Approximate values from a learned model for real and hypothetical materials.

When Cs2HgSiTe4 (I-42m) is calculated with ML-r²SCANh, the static permittivity is 9.

We ran ML-DFT (r2SCAN) on Pd3Cu in contact with SiO2 (remark: a learned potential made the glass; this method failed a lab check) and found that its effective work function is 4.7 eV.

When Y3Ni2B6 (Immm) is calculated with ML-DFT (r2SCAN), the plasma frequency is 2.8 eV.

When La3RhPd5Sn3 (P3m1) is calculated with ML-DFT (r2SCAN), the estimated band gap is 0.0 eV.